A machine-learned model estimated all of the following values to approximate the stated functional; they are not calculations or measurements. Some random noise has been added.

Estimated r2SCAN puts the best-site segregation energy (interface minus semiconductor interior) for Zn<sub>0.7</sub>Zr<sub>0.3</sub>O<sub>1.3</sub> on Si(100) with Cr at an interstitial site at the interface (remark: an idealized interface; a learned potential made the glass) at 0.0 eV.
If estimated r2SCAN is used for interstitial B at the buried interface of ZrPt<sub>3</sub> (relaxed from COD 1522858)-covered Si(111) (remark: an idealized interface), the resulting segregation energy (dopant energy at the best interface site minus that inside the semiconductor) is -3.1 eV.
Question: For an interstitial Al atom at the plane of contact between BaGe and Si(100) (remark: an idealized interface), what is the bulk-to-interface transfer energy (dopant energy at the best interface site minus that in the semiconductor) in estimated r2SCAN? Answer: about -1.8 eV.
Estimated r2SCAN puts the segregation energy (negative when the best interface site is more stable than a site inside the semiconductor) for the Cr interstitial at the Si(110) face beneath a layer of Hf<sub>2</sub>Ga<sub>3</sub> (remark: an idealized interface) at -3.6 eV.
Estimated r2SCAN segregation energy (minimum dopant energy over interface sites minus its energy within the semiconductor) for a single W interstitial placed at the Bi (arsenic type)-on-Si(111) interface (remark: an idealized interface): about -0.7 eV.
With the estimated r2SCAN functional, the segregation energy (energy change on moving the dopant from inside the semiconductor to its most stable interface site) for the Sn_Ge substitutional defect at the plane of contact between Y<sub>5</sub>Ge<sub>3</sub> and Ge(111) (remark: an idealized interface) works out to -0.10 eV.
For the segregation energy (energy change on moving the dopant from inside the semiconductor to its most stable interface site) of a single Zn interstitial at the buried interface of Yb-covered Si(100) (remark: an idealized interface), estimated r2SCAN yields -2.7 eV.
With the estimated r2SCAN functional, the interface segregation energy (lowest-energy interface site minus semiconductor bulk site) for the H_i defect sitting between the Mg<sub>0.8</sub>Al<sub>0.2</sub>O<sub>1.1</sub> film and the Si(100) surface (remark: an idealized interface; a learned potential made the glass) works out to -0.6 eV.
Estimated interfacial segregation energy for the Hf<sub>0.6</sub>Mg<sub>0.4</sub>O<sub>1.6</sub>/Si(100) interface with a single Al atom replacing Si (remark: an idealized interface; a learned potential made the glass) (estimated r2SCAN): -1.0 eV.
Method: estimated r2SCAN; property: interfacial dopant segregation energy; structure: an extra Fe atom between lattice sites at the junction of YTe (relaxed from COD 9008769) and Si(111) (remark: an idealized interface); value: about -0.9 eV.
Estimated r2SCAN | an extra Zr atom between lattice sites at the interface of La on Si(110) (remark: an idealized interface) | segregation energy (minimum dopant energy over interface sites minus its energy within the semiconductor) | -2.54 eV
This section concerns one Sb atom in place of a host Si atom at the interface between PtGa<sub>2</sub> and Si(111) (remark: an idealized interface), whose segregation energy (final minus initial energy as the dopant leaves the semiconductor interior for the best interface site) in estimated r2SCAN is -0.88 eV.
The estimated r2SCAN data give the segregation energy (best interface site versus semiconductor bulk, negative values favour pile-up) for the Se-on-Si substitution where Al<sub>2</sub>Hf<sub>2</sub>O<sub>7</sub> meets Si(100) (remark: an idealized interface; a learned potential made the glass) as -0.8 eV.
